Estimates only: a machine-learned model predicted what each named method would give, and no value below is a calculation or measurement. Some random noise has been added.

ML-HSE06 | interstitial Na next to interstitial Na in diamond-cubic Ge (Fd-3m) | complex binding energy (energy cost of separating the pair) for neutral defects | 1.3 eV
For the complex formed by Au at an interstitial site and Sb substituting for Si in zinc-blende SiGe (F-43m, No. 216, compositionally ordered alloy), the ML-HSE06 Eb (energy released on pairing) for neutral pair from neutral constituents is about 0.6 eV.
Using ML-HSE06, we find that the binding energy of the complex (neutral defects, positive = bound) for interstitial B paired with interstitial Mn (Bᵢ–Mnᵢ) in zinc-blende Si₀.₅Ge₀.₅ (F4̄3m, alloy with ordered site occupancy) is 2.06 eV.
For the binding energy Eb for neutral defects (positive = bound) of a substitutional platinum atom adjacent to an interstitial nitrogen atom in Si, ML-HSE06 yields 1.2 eV.
For the binding energy (positive if they attract) (between neutral defects) for the $\mathrm{Sr_{Si}}$–$\mathrm{Sn_{Si}}$ complex in elemental silicon (Si), the ML-HSE06 value is 0.3 eV.
Within the ML-HSE06 approximation, the trap binding energy (last interstitial only, all species neutral, positive if trapped) for the Na_i defect trapped by the vacancy-dopant cluster P4V in α-Ge takes the value 2.81 eV.
Within the ML-HSE06 approximation, the E_b (isolated defects minus complex) for neutral pair from neutral constituents for Ag on Ge's site next to interstitial Zr in zinc-blende SiGe (F-43m, an ordered alloy) takes the value 2.3 eV.
Estimated E_b (neutral defects, energy cost of separating the pair) for a pair made of a strontium substitutional and gold at an interstitial site in diamond-cubic Ge (ML-HSE06): about 2.03 eV.
With exchange and correlation described by ML-HSE06, the E_bind (neutral pair from neutral constituents, > 0 is attractive) for the C-Co pair (C_Si–Co_i) in diamond cubic silicon is 0.69 eV.
We consider Al on Si's site next to La on Si's site in diamond cubic Si (Fd-3m), for which the ML-HSE06 association energy for neutral defects (energy cost of separating the pair) is 1.3 eV.
With ML-HSE06, the total vacancy-dopant binding energy for a vacant site bordered by one Ga and three P in substitutional positions in diamond cubic Si (Fd-3m, No. 227) (remark: all defects neutral) is 6.63 eV.
The ML-HSE06 value of the incremental binding energy (separate cluster and interstitial minus the combined complex, all neutral) for the Ru_i defect held at a monovacancy with four P substituted in its first shell in germanium (Ge) is 3.6 eV.
We consider the complex formed when the Cl interstitial joins the vacancy-dopant cluster Ga4V in Si-I, for which the ML-HSE06 attachment energy (one extra neutral interstitial joining a neutral cluster, positive if bound) is 5.8 eV.
Going by ML-HSE06, the binding energy (positive if they attract) (between neutral defects) for antimony on a lattice site adjacent to titanium in an interstitial position in silicon should be 0.1 eV.
What does ML-HSE06 give for the binding energy (positive if they attract) (between neutral defects) of a substitutional Ga dopant neighboring a substitutional S dopant in diamond-cubic Ge? 1.4 eV.
Note that the ML-HSE06 Eb (positive means attraction) for neutral pair from neutral constituents for an interstitial Al atom complexed with an interstitial Hf atom in Ge is 1.50 eV.
[ML-HSE06] The pairing energy (neutral defects, > 0 is attractive) for vanadium on Ge's site next to interstitial Hf in zinc-blende SiGe (F-43m, an ordered alloy) is about 1.6 eV.
Property: stepwise interstitial binding energy; system: a single Ni interstitial added to a vacancy whose nearest neighbours include two Zn in diamond cubic Si (remark: all defects neutral); ML-HSE06 value: 2.2 eV.
